To the reader: each result here is what a machine-learned model estimates the named functional would give, not a calculation or measurement. Some random noise has been added.

The surrogate HSE06 hybrid DFT functional places the pair binding energy (neutral defects, isolated defects minus complex) for a defect pair of Fe substituting for Si and Nb substituting for Si (Fe(Si)–Nb(Si)) in zincblende SiGe (F-43m, an ordered alloy) at 1.8 eV.
Surrogate HSE06 hybrid DFT | the complex formed when Li at an interstitial site joins the Sb2V complex in diamond-cubic Ge (Fd-3m) | trapping energy (energy released when the neutral cluster binds one more neutral interstitial) | 1.4 eV
Next is Cu at an interstitial site paired with a Ru dopant on a Si site in zincblende Si₀.₅Ge₀.₅ (ordered alloy phase), where surrogate HSE06 hybrid DFT puts the binding energy of the complex for neutral pair from neutral constituents (isolated defects minus complex) at 1.5 eV.
The surrogate HSE06 hybrid DFT total binding energy for a monovacancy with three Ga and one Bi substituted in its first shell in diamond-cubic Ge (Fd-3m) (remark: all defects neutral) is 3.3 eV.
Density functional theory with surrogate HSE06 hybrid DFT puts the cluster binding energy (isolated neutral vacancy and dopants minus the neutral cluster) for a vacancy whose nearest neighbours include two Be and two N in Si at about 7.7 eV.
If surrogate HSE06 hybrid DFT is used for Hf on Si's site next to interstitial Na in diamond cubic Si (Fd-3m), the resulting binding energy (positive if they attract) (between neutral defects) is 1.01 eV.
Estimated binding energy Eb (neutral defects, isolated defects minus complex) for the (Al_i–Al_i) defect complex in diamond-cubic Ge (surrogate HSE06 hybrid DFT): 1.2 eV.
This section concerns Nb on the Si site neighboring an interstitial Ag atom (Nb_Si–Ag_i) in zinc-blende SiGe (ordered mixed crystal), whose binding energy (positive if they attract) (between neutral defects) in surrogate HSE06 hybrid DFT is 2.49 eV.
Surrogate HSE06 hybrid DFT | a defect pair of a S interstitial and a W interstitial in zinc-blende SiGe (F4̄3m, an ordered alloy) | Eb for neutral defects (positive = bound) | 0.5 eV
For La on Si's site next to Ru on Ge's site in zinc-blende SiGe (F-43m, an ordered alloy), the binding energy of the complex (neutral defects, positive if bound) at the surrogate HSE06 hybrid DFT level of theory is 2.4 eV.
